Surrogate-model predictions

Mn on the C site paired with a C vacancy in the +2 charge state in 3C-SiC was studied in ML-estimated HSE06, where its long-range migration barrier equals 5.12 eV.
A nearest-neighbor pair of an extra, interstitial Cr atom and Si at a Hf site in polar orthorhombic HfO2 was studied in estimated HSE06, where its binding energy with the Fermi level at mid-gap equals 1.4 eV.
A nearest-neighbor pair of substitutional phosphorus on the gallium sublattice and substitutional fluorine on the nitrogen sublattice in wurtzite GaN in P63mc was studied in surrogate HSE06, where its pair binding energy (F_N(0) + P_Ga(0) → F_N–P_Ga(0)) equals 1.6 eV.